Machine-learning estimates, not calculations

Crystal; Theory; Remark; Work of separation W_sep [J/m^2]
V3B2 (201) grown on TiCoSb (110); ML-predicted r2SCAN+rVV10; this method failed a lab check: work of separation; 3.95
Pm-3n V3Ge(111) on Pnma SrZnO2(001); ML-predicted r2SCAN+rVV10; this method failed a lab check: work of separation; 2.53